Task: estimate the ML-HSE06 with spin–orbit coupling result for Si0.375Ge0.625/InAs on Ge(001) (remark: this method failed a lab check).
Answer: valence band discontinuity ΔE_v (positive if higher in Si₀.₃₇₅Ge₀.₆₂₅) -0.03 eV

Task: estimate the ML-HSE06 with spin–orbit coupling result for the junction between AlGaAs (68.75% Al) and In₀.₁₂₅Ga₀.₈₇₅As₀.₉₃₇₅P₀.₀₆₂₅ (substrate: GaAs(001)) (remark: this method failed a lab check).
Answer: valence band discontinuity ΔE_v (positive if higher in Al₀.₆₈₇₅Ga₀.₃₁₂₅As) -0.42 eV

Q: What does ML-HSE06 with spin–orbit coupling give for Hg0.0625Mg0.9375S0.375Se0.625/Hg0.0625Cd0.375Mg0.5625S0.875Te0.125 on InP(001) (remark: this method failed a lab check)?
A: The valence band discontinuity ΔE_v (positive if higher in Hg₀.₀₆₂₅Mg₀.₉₃₇₅S₀.₃₇₅Se₀.₆₂₅) is -0.43 eV.

Task: estimate the ML-HSE06 with spin–orbit coupling result for AlSb/Al0.9375Ga0.0625Sb on InSb(001) (remark: this method failed a lab check).
Answer: valence band discontinuity ΔE_v (positive if higher in AlSb) -0.03 eV

Task: estimate the ML-HSE06 with spin–orbit coupling result for the junction between GaSb and ZnSe (substrate: GaAs(001)) (remark: this method failed a lab check).
Answer: valence band discontinuity ΔE_v (positive if higher in GaSb) 2.02 eV

Q: What does ML-HSE06 with spin–orbit coupling give for the junction between GaAsSb (43.75% Sb) and AlAsSb (31.25% Sb) (substrate: InP(110)) (remark: this method failed a lab check)?
A: The valence band discontinuity ΔE_v (positive if higher in GaAs₀.₅₆₂₅Sb₀.₄₃₇₅) is 0.51 eV.

Q: What does ML-HSE06 with spin–orbit coupling give for the junction between InAlN (18.75% In) and AlN (substrate: In₀.₀₆₂₅Al₀.₉₃₇₅N(101̄0)) (remark: this method failed a lab check)?
A: The valence band discontinuity ΔE_v (positive if higher in In₀.₁₈₇₅Al₀.₈₁₂₅N) is 0.51 eV.

Q: What does ML-HSE06 with spin–orbit coupling give for Zn0.8125Cd0.1875S/ZnS0.5Se0.5 on In0.75Ga0.25As(110) (remark: this method failed a lab check)?
A: The valence band discontinuity ΔE_v (positive if higher in Zn₀.₈₁₂₅Cd₀.₁₈₇₅S) is -0.27 eV.

Q: What does ML-HSE06 with spin–orbit coupling give for the junction between AlGaAs (62.5% Al) and AlGaAs (75% Al) (substrate: Ge(110)) (remark: this method failed a lab check)?
A: The valence band discontinuity ΔE_v (positive if higher in Al₀.₆₂₅Ga₀.₃₇₅As) is 0.08 eV.

Task: estimate the ML-HSE06 with spin–orbit coupling result for the junction between GaAsP (87.5% P) and In₀.₆₂₅Al₀.₃₇₅As₀.₅₆₂₅P₀.₄₃₇₅ (substrate: InP(001)) (remark: this method failed a lab check).
Answer: valence band discontinuity ΔE_v (positive if higher in GaAs₀.₁₂₅P₀.₈₇₅) 0.35 eV

Task: estimate the ML-HSE06 with spin–orbit coupling result for the junction between In₀.₈₁₂₅Al₀.₁₂₅Ga₀.₀₆₂₅As and AlGaSb (93.75% Al) (substrate: InP(001)) (remark: this method failed a lab check).
Answer: valence band discontinuity ΔE_v (positive if higher in In₀.₈₁₂₅Al₀.₁₂₅Ga₀.₀₆₂₅As) -0.48 eV

Q: What does ML-HSE06 with spin–orbit coupling give for AlP/In0.4375Ga0.5625As0.3125P0.6875 on Ge(110) (remark: this method failed a lab check)?
A: The valence band discontinuity ΔE_v (positive if higher in AlP) is -0.69 eV.

Q: What does ML-HSE06 with spin–orbit coupling give for the junction between InGaAs (43.75% In) and In₀.₂₅Al₀.₇₅As₀.₈₇₅Sb₀.₁₂₅ (substrate: GaAs(001)) (remark: this method failed a lab check)?
A: The valence band discontinuity ΔE_v (positive if higher in In₀.₄₃₇₅Ga₀.₅₆₂₅As) is 0.20 eV.

Task: estimate the ML-HSE06 with spin–orbit coupling result for CdTe/Zn0.4375Mg0.5625Te on ZnTe(001) (remark: this method failed a lab check).
Answer: valence band discontinuity ΔE_v (positive if higher in CdTe) 0.52 eV

Q: What does ML-HSE06 with spin–orbit coupling give for the junction between AlAs and AlAs (substrate: In₀.₂₈Ga₀.₇₂As(001)) (remark: this method failed a lab check)?
A: The valence band discontinuity ΔE_v (positive if higher in the first layer) is 0.00 eV.

Task: estimate the ML-HSE06 with spin–orbit coupling result for the junction between GaAsP (50% P) and GaAs (substrate: Ge(110)) (remark: this method failed a lab check).
Answer: valence band discontinuity ΔE_v (positive if higher in GaAs₀.₅P₀.₅) -0.18 eV

Q: What does ML-HSE06 with spin–orbit coupling give for the junction between InAs and MgS₀.₁₂₅Se₀.₃₁₂₅Te₀.₅₆₂₅ (substrate: GaSb(110)) (remark: this method failed a lab check)?
A: The valence band discontinuity ΔE_v (positive if higher in InAs) is 1.01 eV.

Task: estimate the ML-HSE06 with spin–orbit coupling result for the junction between AlGaAs (75% Al) and Al₀.₄₃₇₅Ga₀.₅₆₂₅As₀.₉₃₇₅Sb₀.₀₆₂₅ (substrate: In₀.₅₆₂₅Ga₀.₄₃₇₅As(110)) (remark: this method failed a lab check).
Answer: valence band discontinuity ΔE_v (positive if higher in Al₀.₇₅Ga₀.₂₅As) -0.25 eV

Q: What does ML-HSE06 with spin–orbit coupling give for In0.125Ga0.875As/Al0.375Ga0.625As0.1875P0.8125 on In0.0625Al0.9375As(001) (remark: this method failed a lab check)?
A: The valence band discontinuity ΔE_v (positive if higher in In₀.₁₂₅Ga₀.₈₇₅As) is 0.42 eV.

Task: estimate the ML-HSE06 with spin–orbit coupling result for the junction between InAlP (81.25% In) and HgMgS (68.75% Hg) (substrate: GaAs(001)) (remark: this method failed a lab check).
Answer: valence band discontinuity ΔE_v (positive if higher in In₀.₈₁₂₅Al₀.₁₈₇₅P) 0.48 eV

Q: What does ML-HSE06 with spin–orbit coupling give for the junction between InAs and Al₀.₃₁₂₅Ga₀.₆₈₇₅As₀.₂₅Sb₀.₇₅ (substrate: GaP₀.₀₆₂₅Sb₀.₉₃₇₅(001)) (remark: this method failed a lab check)?
A: The valence band discontinuity ΔE_v (positive if higher in InAs) is -0.38 eV.

Q: What does ML-HSE06 with spin–orbit coupling give for the junction between GaAsSb (50% Sb) and InPSb (18.75% Sb) (substrate: InAs₀.₆₈₇₅P₀.₃₁₂₅(001)) (remark: this method failed a lab check)?
A: The valence band discontinuity ΔE_v (positive if higher in GaAs₀.₅Sb₀.₅) is 0.47 eV.

Task: estimate the ML-HSE06 with spin–orbit coupling result for the junction between In₀.₂₅Al₀.₇₅As₀.₄₃₇₅Sb₀.₅₆₂₅ and In₀.₆₂₅Al₀.₁₂₅Ga₀.₂₅As (substrate: InP(001)) (remark: this method failed a lab check).
Answer: valence band discontinuity ΔE_v (positive if higher in In₀.₂₅Al₀.₇₅As₀.₄₃₇₅Sb₀.₅₆₂₅) 0.30 eV

Q: What does ML-HSE06 with spin–orbit coupling give for the junction between In₀.₅₆₂₅Al₀.₄₃₇₅As₀.₈₇₅Sb₀.₁₂₅ and InGaP (93.75% In) (substrate: InP(001)) (remark: this method failed a lab check)?
A: The valence band discontinuity ΔE_v (positive if higher in In₀.₅₆₂₅Al₀.₄₃₇₅As₀.₈₇₅Sb₀.₁₂₅) is 0.43 eV.